# Properties predicted by machine learning for known or invented materials (not first-principles results)

GdCd2 (No. 191)
functional: ML-r2SCAN meta-GGA
bulk modulus B0: 58 GPa